Estimates, from a fitted model

# ML-estimated electron affinity χ [electron volts]; ML-estimated optical dielectric constant; ML-estimated coefficient of thermal expansion [10⁻⁶/K]; ML-estimated band-gap energy [eV]; ML-estimated heat of formation [eV/atom]
TlO3 5.82 5.2 16.7 2.25 -0.38
Pr0.66Ca3.35Bi2.25Sb0.75 3.15 12.5 16.1 0.32 -1.07
Na6ZnGa2SnAs6 2.77 8.4 22.4 1.13 -0.48
CsK2Zn3Sb3 1.90 8.9 26.6 0.98 -0.45
PtSe 4.90 12.1 6.7 0.76 -0.32
Rb0.96K0.04I 0.98 2.61 41.8 5.84 -1.71
PdCa3Se5 3.79 8.3 17.1 1.08 -1.45
SrF1.4Cl0.6 0.77 2.48 23.2 8.51 -3.86